These calculated values have been blurred a little, so none is exact

## α-Al2O3, nearest-neighbor pair of the Al vacancy and C at an Al site
approximate HSE06 results
remark: C_Al–v_Al(-3) may not be converged; C_Al–v_Al(-4) may not be converged
energy of the -3/-4 transition above the valence band top: 6.15 eV

## crystalline InGaZnO4, with Ga and Zn ordered in rows, complex of substitutional zinc on the gallium sublattice and the indium vacancy
approximate HSE06 results
remark: Zn_Ga–v_In(0) can rearrange into a lower defect; the host may rearrange around Zn_Ga–v_In(0); Zn_Ga–v_In can rearrange into a lower defect; the host may rearrange around v_In(0)
binding energy, neutral complex from neutral partners: 0.67 eV

## litharge-type SnO, F_O substitution paired with Ga replacing a Sn atom
approximate HSE06 results
binding energy at E_F = the valence band's top: 0.56 eV

## 4H-silicon carbide (P63mc), pair made of silicon-site beryllium and silicon-site vanadium
approximate HSE results
binding energy (positive if they attract) (Be_Si(-1) + vanadium_Si(+1) → Be_Si–vanadium_Si(0)): 0.71 eV

## m-HfO2, Sc occupying one Hf site and the La-on-Hf substitution side by side
approximate HSE06 results
remark: the host may rearrange around La_Hf–Sc_Hf(0)
binding energy with pair and constituents neutral: 0.75 eV

## cubic BN, Si_B-V_N complex
approximate HSE06 results
remark: v_N can rearrange into a lower defect
binding energy (positive if they attract) (between neutral defects): 5.81 eV

## diamond, complex of magnesium at a carbon site and tin at a carbon site
approximate HSE06 results
energy released by the reaction Mg_C(-2) + Sn_C(0) → Mg_C–Sn_C(-2): 0.59 eV

## zinc-blende AlAs, Fe in interstitial configuration in charge state +1, unpaired electrons: 3
approximate r2SCAN results
activation energy for migration (in all three dimensions): 0.79 eV

## WSe2 (P63/mmc), interstitial Fe diffusion, bulk 2H, charge 0, unpaired electrons: 2
approximate HSE06 results
migration barrier (within the (0 0 1) plane): 0.62 eV

## GaAs, Ge_int, q = 0, zinc-blende
approximate HSE06 results
activation energy for migration (in all three dimensions): 0.74 eV

## HfZrO4 (Pc), nearest-neighbor pair of Y replacing a Hf atom and Ta on the Hf site, an ordered alloy
approximate HSE06 results
remark: some electrons of Ta_Hf–Y_Hf(-5) may be the host's own; Ta_Hf–Y_Hf(-5) may not be converged; some electrons of Ta_Hf(-4) may be the host's own
binding energy of the complex formed via Ta_Hf(-4) + Y_Hf(-1) → Ta_Hf–Y_Hf(-5): -0.53 eV

## wurtzite AlN (P63mc), substitutional Ga on the Al sublattice paired with an extra, interstitial H atom
approximate HSE06 results
binding energy (positive if they attract) (between neutral defects): 0.1 eV

## InP (F-43m), interstitially diffusing Sn in the 0 charge state, zinc-blende
approximate r2SCAN results
migration enthalpy (in all three dimensions): 0.37 eV

## wurtzite GaN, nearest-neighbour pair of one Mn atom in place of a host Ga atom and C occupying one Ga site
approximate HSE06 results
binding energy for E_F pinned at mid-gap: 0.9 eV

## ZrSiO4 (I41/amd), +2 state of W interstitial, zircon-type, unpaired electrons: 2
approximate HSE06 results
remark: If the spin changes on the way, to 0 unpaired electrons, the barrier in r2SCAN could be as low as 0.99 eV; If the spin changes on the way, to 0 unpaired electrons, the barrier in HSE06 could be as low as 1.05 eV
migration enthalpy (along [0 0 1]): 0.59 eV

## B4 ZnO, complex of an Ag atom occupying a Zn site and substitutional Li on the Zn sublattice
approximate HSE06 results
remark: a level of Li_Zn(0) may be missing; Li_Zn probably holds its hole too weakly here
binding energy of the neutral pair: 0.91 eV